formula; space group; theory; remark; result
orthorhombic Rb3Er2PBr12; Pcca, orthorhombic; ML-r2SCAN+rVV10; without LO-TO splitting; ω_max(Γ) 313 cm⁻¹
monoclinic Li3Zn13PoPd5(110) surface; C2, monoclinic; ML-DFT (PBEsol); -; surface energy per unit area 0.9 J/m²
Hf2ZrAu4Sn4; I-42m; ML-hybrid DFT (HSE06); -; estimated E_gap 0.7 eV
Pnma PdSi(101) on P4/nmm BaHI(001); -; ML-r2SCAN+rVV10; this method failed a lab check; ideal work of separation 0.4 J/m²